Rough figures, taken from calculations and perturbed at random

At the approximate HSE level, the Zr(Hf)–Y(Hf) complex in baddeleyite-type hafnium dioxide shows an E(0/+1) - E_VBM of 0.5 eV.